Estimated by a model fitted to DFT

According to ML-r2SCAN+rVV10, a tetragonal Hf5Te4(110)/hexagonal SrAg5(11-21) junction has a W_sep of 1.35 J m-2. At the ML-r2SCAN+rVV10 level, Pmmn Cu3Al(100) on R-3c Ni3C(01-12) shows a W_sep of 4 J m-2. At the ML-r2SCAN+rVV10 level, a cubic AuZn(110)/trigonal Ti3O(0001) junction shows a W_sep of 3.84 J m-2. According to ML-r2SCAN+rVV10, I41/amd Sn(101) on Pnma YAlO3(001) (remark: this method failed a lab check: work of separation) has a W_sep of 0.66 J m-2. At the ML-r2SCAN+rVV10 level, a rutile RuO2(100)/orthorhombic MgB4(101) junction (remark: this method failed a lab check: work of separation) shows a W_sep of 2.76 J m-2. At the ML-r2SCAN+rVV10 level, a cubic GaP(110)/cubic FeSi(110) junction shows a W_sep of 2.06 J m-2. According to ML-r2SCAN+rVV10, P42/mnm MoO2(101) on R3m MoS2(0001) (remark: this method failed a lab check: work of separation) has a W_sep of 0.66 J m-2. At the ML-r2SCAN+rVV10 level, a monoclinic Lu2WO6(101)/cubic GaP(110) junction shows a W_sep of 0.93 J m-2. According to ML-r2SCAN+rVV10, a TaN(10-10) (P-6m2)/tetragonal MnPd(110) junction has a W_sep of 2.37 J m-2. At the ML-r2SCAN+rVV10 level, an A15 Cr3Si(100)/cubic Si(100) junction (remark: this method failed a lab check: work of separation) shows a W_sep of 3.6 J m-2. According to ML-r2SCAN+rVV10, a B2 TiRe(111)/cubic GeTe(111) junction (remark: this method failed a lab check: work of separation) has a W_sep of 3.28 J m-2. At the ML-r2SCAN+rVV10 level, a ZrSi2-type HfGe2(010)/orthorhombic W2C(010) junction shows a W_sep of 3.84 J m-2. According to ML-r2SCAN+rVV10, a hexagonal MgB2(10-11)/orthorhombic CsS(010) junction (remark: this method failed a lab check: work of separation) has a W_sep of 0.89 J m-2. According to ML-r2SCAN+rVV10, a tetragonal Pd4Se(100)/monoclinic ZrTe3(001) junction has a W_sep of 1.69 J m-2. At the ML-r2SCAN+rVV10 level, a cubic InSb(110)/rhombohedral NaScO2(10-14) junction shows a W_sep of 0.4 J m-2. According to ML-r2SCAN+rVV10, In(101) on Mo2N(101) (anti-anatase structure) (remark: this method has passed no lab check, and failed one on pairs that react) has a W_sep of 2.19 J m-2.